Values estimated by a neural network for known or invented materials:

ML-r2SCAN run on Pt3Sr gate on a-Al2O3 (remark: a learned potential made the glass) finished: ideal work of separation with unrelaxed surfaces = 1.54 J/m²
ML-r2SCAN run on VY gate on a-ZrO2 (remark: a learned potential made the glass) finished: ideal work of separation with unrelaxed surfaces = 4.32 J/m²
ML-r2SCAN run on Zr3Sr on amorphous Al2O3 (remark: a learned potential made the glass) finished: ideal work of separation with unrelaxed surfaces = 2.52 J/m²
ML-r2SCAN run on crystalline Ta3WC4 gate on a-Al2O3 (remark: a learned potential made the glass) finished: ideal work of separation with unrelaxed surfaces = 1.33 J/m²
ML-r2SCAN run on TiSi gate on a-ZrO2, with 4.5 O/nm² at the interface (remark: a learned potential made the glass) finished: ideal work of separation with unrelaxed surfaces = 3.52 J/m²
ML-r2SCAN run on TaAu gate on a-SiO2 (remark: a learned potential made the glass) finished: ideal work of separation with unrelaxed surfaces = 0.38 J/m²
ML-r2SCAN run on crystalline HfTaN2 gate on a-HfO2, with 2 O/nm² at the interface (remark: a learned potential made the glass) finished: ideal work of separation with unrelaxed surfaces = 3.08 J/m²
ML-r2SCAN run on BeHf gate on a-SiO2 (remark: a learned potential made the glass) finished: ideal work of separation with unrelaxed surfaces = 3.09 J/m²